Task: estimate the ML-r²SCAN result for HfNaS₂ (#166).
Answer: elastic shear modulus 42.3 GPa

Q: What does ML-r²SCAN give for Rh₄AlGeC₂ (#187)?
A: The elastic shear modulus is 79 GPa.

Task: estimate the ML-r2SCAN+rVV10 result for ScNiSn (#189).
Answer: elastic shear modulus 65 GPa

Q: What does ML-r2SCAN+U give for Mg₄Be₈Ag₃O₁₂F₃ (#18)?
A: The elastic shear modulus is 82 GPa.